## Si–As–Se–S glass (18 at.% Si, 26 at.% As, 23 at.% Se and 33 at.% S)
ML-hybrid DFT (HSE06) results
remark: a learned potential made the glass
estimated band gap excluding tail states: 2.73 eV

## TaScSiAlOx glass (Ta:Sc:Si:Al = 48:25:20:7)
ML-hybrid DFT (HSE06) results
remark: a learned potential made the glass
estimated Eg (with band tails): 4.96 eV

## amorphous Mg44S41Sr15 oxide
ML-DFT (r2SCAN) results
remark: a learned potential made the glass
estimated Eg (with band tails): 4.28 eV

## Si-Sc-Ti-O-N glass (cation ratio Si:Sc:Ti = 68:23:9, N/(N+O) = 0.33)
ML-DFT (r2SCAN) results
remark: a learned potential made the glass
estimated Eg (with band tails): 2.33 eV

## amorphous Ge25Ga25Se50
ML-hybrid DFT (HSE06) results
remark: a learned potential made the glass
estimated band gap excluding tail states: 2.11 eV

## AlSiScOx glass (Al:Si:Sc = 67:22:11)
ML-DFT (r2SCAN) results
remark: a learned potential made the glass
estimated Eg (with band tails): 4.32 eV

## Si-Y-O-N glass (cation ratio Si:Y = 74:26, N/(N+O) = 0.12)
ML-DFT (r2SCAN) results
remark: a learned potential made the glass
estimated Eg (with band tails): 3.99 eV

## Al-La-Sc-O-N glass (cation ratio Al:La:Sc = 68:26:6, N/(N+O) = 0.36)
ML-hybrid DFT (HSE06) results
remark: a learned potential made the glass
estimated Eg (with band tails): 3.74 eV

## AlBaOx glass (Al:Ba = 96:4)
ML-DFT (r2SCAN) results
remark: a learned potential made the glass
estimated Eg (with band tails): 4.06 eV

## AlLaSiTiOx glass (Al:La:Si:Ti = 45:24:25:6)
ML-hybrid DFT (HSE06) results
remark: a learned potential made the glass
estimated Eg (with band tails): 5.01 eV

## Si–As–Te–Se–S glass (9 at.% Si, 42 at.% As, 17 at.% Te, 24 at.% Se and 8 at.% S)
ML-r2SCAN+D3 results
remark: a learned potential made the glass
estimated band gap excluding tail states: 1.49 eV

## Ge–Si–Sb–Se glass (6 at.% Ge, 59 at.% Si, 23 at.% Sb and 12 at.% Se)
ML-hybrid DFT (HSE06) results
remark: a learned potential made the glass
estimated band gap excluding tail states: 1.65 eV

## Si–As–Te glass (13 at.% Si, 38 at.% As and 49 at.% Te)
ML-hybrid DFT (HSE06) results
remark: a learned potential made the glass
estimated band gap excluding tail states: 1.53 eV

## amorphous Si70Mg26Ti4 oxide
ML-hybrid DFT (HSE06) results
remark: a learned potential made the glass
estimated Eg (with band tails): 4.72 eV

## InSiMgOx glass (In:Si:Mg = 50:35:15)
ML-hybrid DFT (HSE06) results
remark: a learned potential made the glass
estimated Eg (with band tails): 4.18 eV

## AlLaSiOx glass (Al:La:Si = 59:25:16)
ML-hybrid DFT (HSE06) results
remark: a learned potential made the glass
estimated Eg (with band tails): 5.44 eV

## Si-Y-Ti-O-N glass (cation ratio Si:Y:Ti = 65:26:9, N/(N+O) = 0.38)
ML-DFT (r2SCAN) results
remark: a learned potential made the glass
estimated Eg (with band tails): 2.36 eV

## Al–Se glass (13 at.% Al and 87 at.% Se)
ML-r2SCAN+D3 results
remark: a learned potential made the glass
estimated band gap excluding tail states: 1.48 eV

## amorphous Mg49Si35Ta16 oxide
ML-DFT (r2SCAN) results
remark: a learned potential made the glass
estimated Eg (with band tails): 4.12 eV

## Bi–S glass (22 at.% Bi and 78 at.% S)
ML-hybrid DFT (HSE06) results
remark: a learned potential made the glass
estimated band gap excluding tail states: 2.03 eV

## amorphous Al54Si46 oxynitride with 27% N
ML-DFT (r2SCAN) results
remark: a learned potential made the glass
estimated Eg (with band tails): 3.52 eV

## amorphous Si76Y15Sc9 oxynitride with 38% N
ML-DFT (r2SCAN) results
remark: a learned potential made the glass
estimated Eg (with band tails): 3.35 eV

## Ga–As–Se glass (17 at.% Ga, 8 at.% As and 75 at.% Se)
ML-r2SCAN+D3 results
remark: a learned potential made the glass
estimated band gap excluding tail states: 1.35 eV

## Ga–Ge–Se–S glass (18 at.% Ga, 41 at.% Ge, 10 at.% Se and 31 at.% S)
ML-r2SCAN+D3 results
remark: a learned potential made the glass
estimated band gap excluding tail states: 1.52 eV